Mo(110) on ZrSi2(111) (C49 structure) by ML-r²SCAN+rVV10 (remark: this method failed a lab check) → ideal work of separation (W_sep) 3.95 J/m²
Sn(100) on OsB2(110) by ML-r²SCAN+rVV10 (remark: this method failed a lab check) → ideal work of separation (W_sep) 1.81 J/m²
Ir(001) on CoSi2(111) (fluorite structure) by ML-r²SCAN+rVV10 (remark: this method failed a lab check) → ideal work of separation (W_sep) 5.00 J/m²
Au(111) on CaMoO4(112) by ML-r²SCAN+rVV10 (remark: this method failed a lab check) → ideal work of separation (W_sep) 0.49 J/m²
Ti(0001) on IrSi(010) by ML-r²SCAN+rVV10 (remark: this method failed a lab check) → ideal work of separation (W_sep) 5.02 J/m²
Bi(0001) on CaF2(111) by ML-r²SCAN+rVV10 (remark: this method failed a lab check) → ideal work of separation (W_sep) 0.20 J/m²
Re(0001) on YB6(111) by ML-r²SCAN+rVV10 (remark: this method failed a lab check) → ideal work of separation (W_sep) 3.17 J/m²
Sn(100) on LaAlO3(10−14) by ML-r²SCAN+rVV10 (remark: this method failed a lab check) → ideal work of separation (W_sep) 0.75 J/m²
Y(0001) on WSi2(110) by ML-r²SCAN+rVV10 (remark: this method failed a lab check) → ideal work of separation (W_sep) 3.40 J/m²
Y(0001) on ε-TaN-structured TaN(10−11) by ML-r²SCAN+rVV10 (remark: this method failed a lab check) → ideal work of separation (W_sep) 3.44 J/m²
Sr(001) on MoC(10−10) by ML-r²SCAN+rVV10 (remark: this method failed a lab check) → ideal work of separation (W_sep) 2.27 J/m²
Zr(0001) on V-ended V2AlC(0001) (211 MAX structure) by ML-r²SCAN+rVV10 (remark: this method failed a lab check) → ideal work of separation (W_sep) 4.33 J/m²
Pb(111) on BaO(110) by ML-r²SCAN+rVV10 (remark: this method failed a lab check) → ideal work of separation (W_sep) 0.84 J/m²
Pt(111) on NiSi(111) by ML-r²SCAN+rVV10 (remark: this method failed a lab check) → ideal work of separation (W_sep) 4.11 J/m²
Sc(0001) on NiSi2(111) by ML-r²SCAN+rVV10 (remark: this method failed a lab check) → ideal work of separation (W_sep) 3.62 J/m²
Cr(110) on MgF2(101) by ML-r²SCAN+rVV10 (remark: this method failed a lab check) → ideal work of separation (W_sep) 0.86 J/m²